Machine-learning estimates for real and hypothetical materials

crystal; space group; case; functional; remark; result
Cr₂InAgO₄; #187; -; ML-DFT-HSE06; -; estimated band gap 1.7 eV
Sr3P6O6N8; P-3; Li on Sr's site; ML-r2SCAN with HSE06 band edges; further charges may be stable; transition level above valence band (0/-1) 0.8 eV